Estimated by a model fitted to DFT

When the Ca-terminated CaSnO$_3$(010)/Rh(001) interface is calculated with surrogate r2SCAN+rVV10 (remark: this method failed a lab check: a work of adhesion's change between two substrates), the work of separation is 1.39 J/m².

We ran surrogate r2SCAN+rVV10 on Fm-3m Au(110) on P3121 GeO2(10-11) (remark: this method failed a lab check: work of separation) and found that its work of separation is 1.33 J/m².